Within ML-DFT-r2SCAN, Ti6MoIr [I4/mmm] is found to have a bulk modulus of 147 GPa.

ordered In0.5Ga0.5Th [#129] was studied in ML-r2SCAN+rVV10, where its bulk modulus equals 77 GPa.

Within ML-DFT-r2SCAN, NbKB2O6 [#31] is found to have a bulk modulus of 53 GPa.

Within ML-r2SCAN+U, WVKO6 [#19] is found to have a bulk modulus of 47 GPa.

Within ML-r2SCAN+rVV10, V5Be2P3O22 [#47] is found to have a bulk modulus of 73 GPa.

Within ML-DFT-r2SCAN, La9V2In3GeRh6 [#65] is found to have a bulk modulus of 67 GPa.

Within ML-DFT-r2SCAN, CsSrRu3NiS4 [Pmm2] is found to have a bulk modulus of 58 GPa.

Ac3Lu2Np3O12 [P-6m2] was studied in ML-DFT-r2SCAN, where its bulk modulus equals 133 GPa.